Estimated by a model fitted to DFT

compound; symmetry; case; theory; remark; result
sinoite (disilicon dinitride oxide); -; S–Cl defect pair (S_N–Cl_i); estimated HSE06; shallow levels aren't counted; (0/−2) defect level above the top of the valence band 5.43 eV
HfO2; Pca21; S on O's site next to interstitial F; ML-estimated HSE06; shallow levels aren't counted; (−2/−3) defect level above the top of the valence band 5.93 eV
wurtzite AlN; P63mc; La on Al's site next to O on N's site; ML-HSE06; shallow levels aren't counted; (+1/−1) defect level above the top of the valence band 4.9 eV
zinc-blende GaAs; F-43m; interstitial C next to interstitial Li; ML-predicted HSE06; shallow levels aren't counted; acceptor ionization energy (0/−1) 1.31 eV